Machine-learning estimates, not calculations

[estimated HSE06] ZrO2 (P42/nmc), interstitially diffusing Fe, q = +3, tetragonal: energy barrier for diffusion (excluding formation) = 2.1 eV
[ML-HSE06] bulk 2H-MoS2, P on Mo's site next to Y on Mo's site: binding energy of the -1 complex = 0.63 eV
[surrogate HSE06] SiC (F-43m), interstitial P atoms, q = +2, 3C: hopping barrier for long-range diffusion = 2.16 eV
[ML-HSE06] C-type Y2O3, Mg atom occupying an Y site beside substitutional Ca on the Y sublattice (remark: shallow levels aren't counted): position of the +1/0 level above the VBM = 0.66 eV
[ML-estimated HSE06] bixbyite In2O3, Sn on In's site next to interstitial Cr (remark: shallow levels aren't counted): energy of the +4/+3 transition below the conduction band bottom = 1.64 eV
[ML-HSE06] wurtzite GaN, nearest-neighbor pair of a C atom at an interstitial site and Mn in place of one Ga atom: binding energy (positive if they attract) (Mn_Ga(0) + C_i(+2) → Mn_Ga–C_i(+2)) = 0.84 eV
[ML-HSE06] monoclinic HfO2, N_i-N_i pair (remark: shallow levels aren't counted): transition level below conduction band (+2/0) = 3.34 eV
[ML-estimated HSE06] wurtzite AlN, Mn_Al-Sn_Al complex: binding energy in the neutral charge state = 3.01 eV
[ML-predicted HSE06] c-BN, F atom occupying a N site next to interstitial C (remark: shallow levels aren't counted): +2/+1 thermodynamic level (from VBM) = 1.73 eV
[ML-HSE06] alpha-Al2O3, Se on O's site next to W on Al's site (remark: shallow levels aren't counted): transition level above valence band (+5/+3) = 0.4 eV
[ML-estimated r2SCAN] SiO2 (P3221), Cu migration by the interstitial mechanism, α-quartz, charge 0: long-range migration barrier = 0.14 eV
[ML-HSE06] CuAu-type InGaAs2, La_Ga-N_As pair, an ordered alloy: E_B (neutral) = 0.7 eV
[ML-HSE06] rock-salt MgO, Mn_i-Ni_i pair: binding energy (positive if they attract) (between neutral defects) = 0.55 eV
[ML-predicted HSE06] silicon, Se_Si-Zr_Si complex: binding energy for all-neutral constituents = 0.84 eV
[ML-estimated r2SCAN] GeO2, N_int carrying total charge +2, rutile: long-range migration barrier = 1.21 eV
[ML-estimated HSE06] β-Ga2O3, V_Ga-Li_i complex: fixed-charge binding energy for v_Ga(-3) + Li_i(+1) → v_Ga–Li_i(-2) = 2.84 eV